Neural-network predictions for real and hypothetical materials.

crystal & symmetry & method & second-order elastic constant C66 [GPa] \\
\hline
triclinic C₂₀H₃₂Ag₂Cl₆O₆P₂ & P-1 & ML-r2SCAN+rVV10 & 5.0 \\